Estimated by a model fitted to DFT

When the C-Ag pair (C_O–Ag_Zn) in OZn is calculated with ML-predicted HSE06, the binding energy (positive if they attract) (Ag_Zn(0) + C_O(0) → Ag_Zn–C_O(0)) is 1.11 eV. When the Mg-Li pair (Mg_Zn–Li_In) in GaInO4Zn in P2/m (chemically ordered alloy) is calculated with ML-estimated HSE06, the binding energy (positive if they attract) (Li_In(+1) + Mg_Zn(0) → Li_In–Mg_Zn(+1)) is 0.04 eV.